At the ML-DFT (r2SCAN) level, orthorhombic LaCuGa (space group Pnma) shows a ρ(300 K) of 120 uOhm cm. At the ML-DFT (r2SCAN) level, rhombohedral Y5W4C3N5 (space group R-3m) shows a ρ(300 K) of 60 uOhm cm. At the ML-DFT (r2SCAN) level, orthorhombic Dy3ZnSi2Sn2 (space group Cmmm) shows a ρ(300 K) of 31.0 uOhm cm. According to ML-DFT (r2SCAN), hexagonal Zr5NiSb3 (space group P63/mcm) has a ρ(300 K) of 65 uOhm cm.